Estimates for ideal, clean interfaces

1. tetragonal diplatinum silicide (101)/hexagonal gallium(II) sulfide (0001) stack: ML-estimated r2SCAN+rVV10 (remark: this method failed a lab check: work of separation) work of separation 0.52 J/m2
2. tetragonal Nb3B2(100)/hexagonal InGaO3(10-10) stack: ML-estimated r2SCAN+rVV10 (remark: this method failed a lab check: work of separation) work of separation 2.83 J/m2
3. monoclinic niobium diarsenide (001)/cubic calcium(111) stack: ML-estimated r2SCAN+rVV10 work of separation 2.97 J/m2
4. orthorhombic Mg2PN3(100)/hexagonal lithium peroxide (0001) stack: ML-estimated r2SCAN+rVV10 work of separation 1.23 J/m2
5. Fd-3m La2Sn2O7(100) on Fm-3m TmN(100): ML-estimated r2SCAN+rVV10 work of separation 1.39 J/m2
6. chromium(110)/Ti-terminated titanium tin carbide (0001): ML-estimated r2SCAN+rVV10 (remark: this method has passed no lab check, and failed one on pairs that react) work of separation 4.47 J/m2
7. hexagonal palladium monotelluride (10-11)/hexagonal gallium(II) sulfide (0001) stack: ML-estimated r2SCAN+rVV10 (remark: this method failed a lab check: work of separation) work of separation 0.31 J/m2
8. Pm-3m YMg(110) on R-3m AgScO2(01-12): ML-estimated r2SCAN+rVV10 (remark: this method failed a lab check: work of separation) work of separation 2.48 J/m2
9. Pm-3m FeCo(110) on P21/c SrNb2O6(010): ML-estimated r2SCAN+rVV10 (remark: this method failed a lab check: work of separation) work of separation 1.29 J/m2
10. cubic strontium titanate (100)/rhombohedral Ca2PI(10-14) stack: ML-estimated r2SCAN+rVV10 work of separation 0.96 J/m2
11. I4/mcm CuAl2(110) on Pm-3m BaNbO3(111): ML-estimated r2SCAN+rVV10 work of separation 2.4 J/m2
12. cubic iron rhodium (100)/cubic VIr3(100) stack: ML-estimated r2SCAN+rVV10 work of separation 5.32 J/m2
13. cubic platinum(111)/rhombohedral barium hexafluorotitanate (10-10) stack: ML-estimated r2SCAN+rVV10 (remark: this method failed a lab check: work of separation) work of separation 0.36 J/m2
14. trigonal palladium ditelluride (0001)/monoclinic bismuth diselenide (10-1) stack: ML-estimated r2SCAN+rVV10 (remark: this method failed a lab check: work of separation) work of separation 0.53 J/m2
15. Sr(001) on B-ended MgB2(10−14) (aluminium diboride structure): ML-estimated r2SCAN+rVV10 (remark: this method has passed no lab check, and failed one on pairs that react) work of separation 1.67 J/m2
16. beryllium(0001)/TaN-terminated ε-TaN-structured tantalum nitride (11−21): ML-estimated r2SCAN+rVV10 (remark: this method has passed no lab check, and failed one on pairs that react) work of separation 2.87 J/m2
17. P4/mbm YB4(100) on P4/mmm CuAu(110): ML-estimated r2SCAN+rVV10 work of separation 2.68 J/m2
18. P6/mmm VB2(10-11) on P63/mmc Ta4AlC3(0001): ML-estimated r2SCAN+rVV10 work of separation 4.75 J/m2
19. cubic gallium phosphide (100)/tetragonal lithium hydroxide (001) stack: ML-estimated r2SCAN+rVV10 work of separation 0.36 J/m2
20. orthorhombic divanadium carbide (110)/cubic MgCu2(100) stack: ML-estimated r2SCAN+rVV10 work of separation 3.67 J/m2
21. CuAu(101)/dititanium nitride (111): ML-estimated r2SCAN+rVV10 (remark: this method has passed no lab check, and failed one on pairs that react) work of separation 2.6 J/m2
22. cubic Pd3Sn(100)/orthorhombic LaOS(111) stack: ML-estimated r2SCAN+rVV10 (remark: this method failed a lab check: work of separation) work of separation 1.48 J/m2
23. Cmcm V2B3(010) on Fm-3m TaN(100): ML-estimated r2SCAN+rVV10 work of separation 6.03 J/m2
24. rhombohedral Ba3As2O8(0001)/hexagonal Al5C3N(0001) stack: ML-estimated r2SCAN+rVV10 work of separation 0.55 J/m2
25. P-6m2 TaN(11-20) on R-3c InF3(01-12): ML-estimated r2SCAN+rVV10 (remark: this method failed a lab check: work of separation) work of separation 2.75 J/m2
26. hexagonal titanium(0001)/cubic RuGe(100) stack: ML-estimated r2SCAN+rVV10 (remark: this method failed a lab check: work of separation) work of separation 4.75 J/m2
27. Fm-3m Co2MnAl(100) on Ibam SiSe2(110): ML-estimated r2SCAN+rVV10 (remark: this method failed a lab check: work of separation) work of separation 1.17 J/m2
28. cubic germanium(110)/orthorhombic BaPdS2(010) stack: ML-estimated r2SCAN+rVV10 work of separation 0.69 J/m2
29. P21/c Co2Al9(001) on P-3m1 BaMg2As2(10-11): ML-estimated r2SCAN+rVV10 (remark: this method failed a lab check: work of separation) work of separation 1.07 J/m2
30. cubic iridium triarsenide (110)/rhombohedral gallium fluoride (10-14) stack: ML-estimated r2SCAN+rVV10 work of separation 0.79 J/m2
31. cubic iron(110)/rhombohedral PtCoO2(01-12) stack: ML-estimated r2SCAN+rVV10 work of separation 3.47 J/m2
32. orthorhombic Zn2PN3(100)/orthorhombic SrCaSi(001) stack: ML-estimated r2SCAN+rVV10 work of separation 1.46 J/m2